Within ML-r2SCAN+rVV10 with HSE06 band edges, I4/mmm barium orthostannate (001) grown on Pm-3m barium stannate (100), fit 3 is found to have a ΔE_v (film relative to the substrate) of 0.15 eV.
Al8VGa10Ag2 (Pnnm) was studied in ML-DFT-r2SCAN, where its ΔE_f equals -0.02 eV per atom.